At the ML-r2SCAN+rVV10 level, tetragonal Be10Bi4O3 [I4/mmm] (remark: without LO-TO splitting) shows a highest zone-center phonon of 717 cm-1.
At the ML-r2SCAN+U level, neighborite (sodium magnesium fluoride) (remark: without LO-TO splitting) shows a highest zone-center phonon of 542 cm-1.
According to ML-r2SCAN, Mg2CuO3 [Immm] (remark: without LO-TO splitting) has a highest zone-center phonon of 572 cm-1.
According to ML-r2SCAN, tetragonal BeZrN2 [I-42d] (remark: without LO-TO splitting) has a highest zone-center phonon of 796 cm-1.
According to ML-r2SCAN, hexagonal ScFe3 [P6_3/mmc] (remark: without LO-TO splitting) has a highest zone-center phonon of 321 cm-1.
At the ML-r2SCAN level, Ta2Zn12Ga4O23 [P-31m] (remark: without LO-TO splitting) shows a highest zone-center phonon of 745 cm-1.
According to ML-r2SCAN+U, monoclinic ScTi6SbO16 [P2] (remark: without LO-TO splitting) has a highest zone-center phonon of 821 cm-1.
According to ML-r2SCAN, trigonal TiAl4C4 [P-3m1] (remark: without LO-TO splitting) has a highest zone-center phonon of 852 cm-1.
At the ML-r2SCAN+U level, orthorhombic HgCrFe2O5 [Pmma] (remark: without LO-TO splitting) shows a highest zone-center phonon of 709 cm-1.
According to ML-r2SCAN+rVV10, orthorhombic Ca4SbNPo [Cmcm] (remark: without LO-TO splitting) has a highest zone-center phonon of 440 cm-1.
According to ML-r2SCAN+rVV10, CuSnAu3S6 [P21/m] (remark: without LO-TO splitting) has a highest zone-center phonon of 387 cm-1.
According to ML-r2SCAN+U, triclinic ScV2Zn3O9 [P-1] (remark: without LO-TO splitting) has a highest zone-center phonon of 830 cm-1.
According to ML-r2SCAN, trigonal Ta2CH [P3m1] (remark: without LO-TO splitting) has a highest zone-center phonon of 1160 cm-1.
According to ML-r2SCAN, rhombohedral Y9Ge4AsP2Se15 [R-3m] (remark: without LO-TO splitting) has a highest zone-center phonon of 314 cm-1.
At the ML-r2SCAN level, monoclinic CsMgV5HgS10 [P2_1] (remark: without LO-TO splitting) shows a highest zone-center phonon of 447 cm-1.
At the ML-r2SCAN level, monoclinic TlBiTiO4 [P2_1/c] (remark: without LO-TO splitting) shows a highest zone-center phonon of 794 cm-1.